Estimated by a model fitted to DFT

O-site As next to Al-site P in theta-alumina was studied in estimated HSE06, where its complex binding energy (Fermi energy at mid-gap, positive if bound) equals 2.73 eV. Ga-site Al next to K in an interstitial position in beta-gallium oxide (C2/m) was studied in ML-predicted HSE06, where its complex binding energy ((Al_{Ga}–Kᵢ)[+] from Al_{Ga}[0] + Kᵢ[+], positive if bound) equals 0.07 eV.